- AgAuO3 (C2): ML-r²SCAN high-frequency dielectric constant 12.4
- BBe3Cs2F13Zn (C2/c): ML-r2SCAN+rVV10 ΔH_f -3.33 eV atom⁻¹